## amorphous Ge0.21Sb0.09S0.7
ML-r²SCAN+D3 results
remark: a learned potential made the glass
energy of formation: -0.21 eV/atom

## amorphous Si0.66Al0.24Sr0.1O1.78
ML-DFT (r2SCAN) results
remark: a learned potential made the glass
energy of formation: -3.02 eV/atom

## amorphous Ta45Si22Y17Al16 oxide
ML-DFT (r2SCAN) results
remark: a learned potential made the glass
energy of formation: -3.11 eV/atom

## amorphous Sb82Ti12Mg6 oxide
ML-DFT (r2SCAN) results
remark: a learned potential made the glass
energy of formation: -1.95 eV/atom

## amorphous Ta61Si30Y9 oxide
ML-DFT (r2SCAN) results
remark: a learned potential made the glass
energy of formation: -3.00 eV/atom

## amorphous As19S81
ML-r²SCAN+D3 results
remark: a learned potential made the glass
energy of formation: 0.02 eV/atom

## amorphous As18Se44Te38
ML-r²SCAN+D3 results
remark: a learned potential made the glass
energy of formation: 0.06 eV/atom

## amorphous Ge0.2Si0.22Se0.58
ML-r²SCAN+D3 results
remark: a learned potential made the glass
energy of formation: -0.26 eV/atom

## amorphous S77Sr23 oxynitride with 33% N
ML-DFT (r2SCAN) results
remark: a learned potential made the glass
energy of formation: -1.82 eV/atom

## amorphous Ge0.24Se0.64S0.12
ML-r²SCAN+D3 results
remark: a learned potential made the glass
energy of formation: -0.14 eV/atom

## amorphous GeAlLaOxNy (Ge:Al:La = 61:31:8, O:N = 81:19)
ML-DFT (r2SCAN) results
remark: a learned potential made the glass
energy of formation: -2.21 eV/atom

## amorphous Si63Y26Mg11 oxynitride with 20% N
ML-DFT (r2SCAN) results
remark: a learned potential made the glass
energy of formation: -2.74 eV/atom

## amorphous Si0.74La0.21Ti0.05O1.895
ML-DFT (r2SCAN) results
remark: a learned potential made the glass
energy of formation: -3.10 eV/atom

## amorphous Ge0.35Te0.25Se0.4
ML-r²SCAN+D3 results
remark: a learned potential made the glass
energy of formation: -0.08 eV/atom

## amorphous Se57Mg43 oxynitride with 6% N
ML-DFT (r2SCAN) results
remark: a learned potential made the glass
energy of formation: -2.01 eV/atom

## amorphous As15Si3Se82
ML-r²SCAN+D3 results
remark: a learned potential made the glass
energy of formation: 0.01 eV/atom